# Output of a DFT surrogate for known or invented materials

NiIn2GeO6 (space group P1)
functional: ML-r2SCAN+U
shear modulus: 79 GPa

Mg₄ZnGa (space group P4/mmm)
functional: ML-r²SCAN
shear modulus: 26.9 GPa

V2W3O14 (space group Pmmn)
functional: ML-r2SCAN+U
shear modulus: 53 GPa

K2LaInBr6 (space group P21/c)
functional: ML-r2SCAN+rVV10
shear modulus: 6.0 GPa

LaPtSn₂Al₄ (space group P4/mmm)
functional: ML-r²SCAN
shear modulus: 41.3 GPa

Ru₅Nb (space group Cmmm)
functional: ML-r²SCAN
shear modulus: 152 GPa

CaCdGaS₃ (space group C222₁)
functional: ML-r2SCAN+rVV10
shear modulus: 23.5 GPa

Ca₃Y₄Zn₃ (space group I-42m)
functional: ML-r²SCAN
shear modulus: 20.8 GPa

Hf8CO4 (space group Fdd2)
functional: ML-r²SCAN
shear modulus: 100 GPa

C8H17BrN2 (space group P21)
functional: ML-r2SCAN+rVV10
shear modulus: 5.2 GPa

Cs3UF7 (space group Cm)
functional: ML-r2SCAN+U
shear modulus: 10.2 GPa

SrFe4C3 (space group P4/mmm)
functional: ML-r²SCAN
shear modulus: 68 GPa

Dy₂CuFe₂O₇ (space group Pnnm)
functional: ML-r²SCAN
shear modulus: 69 GPa

Y₄Hf₃O₁₂ (space group P-1)
functional: ML-r²SCAN
shear modulus: 82 GPa

KCaNdMg₅Bi₆ (space group C2/m)
functional: ML-r²SCAN
shear modulus: 17.4 GPa

Ca3CuMg2 (space group Cmcm)
functional: ML-r2SCAN+rVV10
shear modulus: 13.2 GPa

Ir₁₄Ni (space group P4₂/mnm)
functional: ML-r²SCAN
shear modulus: 210 GPa

EuPb₂CaO₆ (space group R3)
functional: ML-r²SCAN
shear modulus: 45.5 GPa

Sb2S3 (space group Cmc21)
functional: ML-r2SCAN+D4
shear modulus: 11.0 GPa

YGa₂BiF₁₂ (space group R-3)
functional: ML-r²SCAN
shear modulus: 19.8 GPa

CaHfFe₃Ir₃ (space group Immm)
functional: ML-r²SCAN
shear modulus: 65 GPa

Hg₂SnSe₂Br₂ (space group P2₁/c)
functional: ML-r2SCAN+rVV10
shear modulus: 9.6 GPa

PtB₂Mn₄ (space group I4/mmm)
functional: ML-r²SCAN
shear modulus: 89 GPa

Ca₄AuZn₂ (space group I4/mmm)
functional: ML-LDA
shear modulus: 18.6 GPa

Mn₁₂Cu₁₀B₃Te₃₂ (space group P321)
functional: ML-r²SCAN
shear modulus: 16.6 GPa

Bi₃O₈ (space group P-62m)
functional: ML-r²SCAN
shear modulus: 43.2 GPa

NaCaNi₂P₂ (space group P-3m1)
functional: ML-r2SCAN+rVV10
shear modulus: 44.9 GPa

NaSr₆In₂O₆ (space group I4/mmm)
functional: ML-r²SCAN
shear modulus: 42.2 GPa

GeGaAl (space group Cmcm)
functional: ML-r²SCAN
shear modulus: 24.5 GPa

Ni₃SnRhO₇ (space group P-3m1)
functional: ML-r2SCAN+U
shear modulus: 68 GPa

Sc₄PTe₂O (space group P2/m)
functional: ML-r²SCAN
shear modulus: 56 GPa

ScSeTe (space group C2/m)
functional: ML-r2SCAN+rVV10
shear modulus: 20.0 GPa